Approximate values from a learned model for possibly hypothetical materials.

Task: estimate the ML-r2SCAN meta-GGA result for RaSeS<sub>2</sub> (space group P-42<sub>1</sub>m, no. 113) (at 300 K).
Answer: monoisotopic lattice thermal conductivity 1.61 W/m-K